Properties predicted by machine learning for real and hypothetical materials (not first-principles results):

ML-DFT (r2SCAN) predicts that GaHf3 in No. 44 has a plasma frequency of 3.40 eV.
ML-DFT (r2SCAN) gives ZrAgGa2 in P4/mmm a plasma frequency of 5.14 eV.
ML-DFT (r2SCAN) predicts that Ir2Ca2Ge in No. 15 has a plasma frequency of 1.93 eV.
ML-DFT (r2SCAN) gives MnGaO4 in No. 28 a plasma frequency of 0.98 eV.
ML-DFT (r2SCAN) predicts that Ga2Co8Ni2PdRh11 in P-6m2 has a plasma frequency of 4.35 eV.
ML-DFT (r2SCAN) predicts that Zn2V7B4C2 in No. 71 has a plasma frequency of 2.32 eV.
ML-DFT (r2SCAN) predicts that Ga2FeMn in No. 59 has a plasma frequency of 3.28 eV.
ML-DFT (r2SCAN) gives Hf2Zn3Ga2Pd4Rh3 in P-3m1 a plasma frequency of 3.98 eV.